Estimates for ideal, clean interfaces

| compound | theory | work of separation [J/m²] |
|---|---|---|
| Pm-3n Cr3Si(100) on I4/mcm Mo5Ge3(100) | ML-estimated r2SCAN+rVV10 | 3.52 |